Estimates for ideal, clean interfaces

TaRu(110) on top of MoB2(10-11) was studied in ML-predicted r2SCAN+rVV10, where its work of separation equals 5.1 J/m².

Within ML-predicted r2SCAN+rVV10, Gd2Ti2O7(110) on top of RbI(110) is found to have a work of separation of 0.5 J/m².

TiW(111) [bcc (111)] on top of Ir(110) was studied in ML-predicted r2SCAN+rVV10, where its work of separation equals 7.3 J/m².

IrO2(110) on top of ZrCoBi(100) was studied in ML-predicted r2SCAN+rVV10 (remark: this method failed a lab check: work of separation), where its work of separation equals 3.4 J/m².

MoN(10-10) on top of ThOTe(001) was studied in ML-predicted r2SCAN+rVV10 (remark: this method failed a lab check: work of separation), where its work of separation equals 0.7 J/m².

YGe3(010) on top of ZrMo2O8(001) was studied in ML-predicted r2SCAN+rVV10 (remark: this method failed a lab check: work of separation), where its work of separation equals 2.8 J/m².

Sb(0001) on top of rock salt-structured BaO(110) was studied in ML-predicted r2SCAN+rVV10 (remark: this method failed a lab check: a work of adhesion's change between two substrates), where its work of separation equals 0.7 J/m².

Within ML-predicted r2SCAN+rVV10, HoHg(110) on top of Cu2CdGeTe4(001) (remark: this method failed a lab check: work of separation) is found to have a work of separation of 1.7 J/m².

I4/mcm V5Si3(101) on P-31c Ti3O(10-10) was studied in ML-predicted r2SCAN+rVV10, where its work of separation equals 4.3 J/m².

Within ML-predicted r2SCAN+rVV10, I4/mmm SrO2(001) on Pc Ag2ZnSiO4(010) is found to have a work of separation of 0.7 J/m².

Pd(100) on top of CoSi(100) was studied in ML-predicted r2SCAN+rVV10, where its work of separation equals 4 J/m².

Within ML-predicted r2SCAN+rVV10, YSi(111) on top of CuBS2(110) (remark: this method failed a lab check: work of separation) is found to have a work of separation of 1.4 J/m².

Within ML-predicted r2SCAN+rVV10, Ta(111) on top of MgI2(0001) (remark: this method failed a lab check: work of separation) is found to have a work of separation of 0.5 J/m².

Within ML-predicted r2SCAN+rVV10, P213 PtAl(111) on Fm-3m NiSi2(111) is found to have a work of separation of 3.5 J/m².

Ni(001) on Y2Si2O7(110) (thortveitite structure) was studied in ML-predicted r2SCAN+rVV10 (remark: this method failed a lab check: a work of adhesion's change between two substrates), where its work of separation equals 1.4 J/m².

Within ML-predicted r2SCAN+rVV10, Ba5Ta4O15(0001) on top of Ba2SnO4(001) is found to have a work of separation of 0.7 J/m².

Within ML-predicted r2SCAN+rVV10, YMg(110) on top of SnO2(100) (remark: this method failed a lab check: work of separation) is found to have a work of separation of 4.9 J/m².

Within ML-predicted r2SCAN+rVV10, Nb5N6(0001) on top of MgV2O6(10-1) (remark: this method failed a lab check: work of separation) is found to have a work of separation of 2.4 J/m².

NiAs(10-10) on top of ZrRu(111) was studied in ML-predicted r2SCAN+rVV10, where its work of separation equals 3.5 J/m².

TiW(100) [bcc (100)] on top of NiSi2(111) was studied in ML-predicted r2SCAN+rVV10, where its work of separation equals 4.2 J/m².

Cmcm Fe3Al2Si4(010) on Cmcm ScSi(010) was studied in ML-predicted r2SCAN+rVV10, where its work of separation equals 2.7 J/m².

Within ML-predicted r2SCAN+rVV10, HoRh(110) on top of Sr2SnS4(100) (remark: this method failed a lab check: work of separation) is found to have a work of separation of 1.5 J/m².

Within ML-predicted r2SCAN+rVV10, CuGaSe2(110) on top of Na2S(110) is found to have a work of separation of 0.6 J/m².

InN(11-20) on top of BaSnO3(110) was studied in ML-predicted r2SCAN+rVV10, where its work of separation equals 1.5 J/m².

Pd(100) on top of Nb(110) was studied in ML-predicted r2SCAN+rVV10, where its work of separation equals 5.3 J/m².

Tl(10-10) on top of Ta2O5(100) was studied in ML-predicted r2SCAN+rVV10 (remark: this method failed a lab check: work of separation), where its work of separation equals 0.5 J/m².

LaRu2(111) on top of CdTe(100) was studied in ML-predicted r2SCAN+rVV10 (remark: this method failed a lab check: work of separation), where its work of separation equals 1.9 J/m².

Sr3SnO(100) on top of Bi2Te3(0001) was studied in ML-predicted r2SCAN+rVV10 (remark: this method failed a lab check: work of separation), where its work of separation equals 1.1 J/m².

Within ML-predicted r2SCAN+rVV10, Fd-3m ZnGa2O4(100) on P63/mmc AgCoO2(10-10) is found to have a work of separation of 1.1 J/m².

Within ML-predicted r2SCAN+rVV10, Im-3m Cr(111) on Fm-3m Cu(111) is found to have a work of separation of 3 J/m².

Cu3Sn(100) on top of monoclinic MoO2(010) was studied in ML-predicted r2SCAN+rVV10, where its work of separation equals 1 J/m².

Within ML-predicted r2SCAN+rVV10, PtSi(100) on top of Cu2CdSnTe4(101) (remark: this method failed a lab check: work of separation) is found to have a work of separation of 1.4 J/m².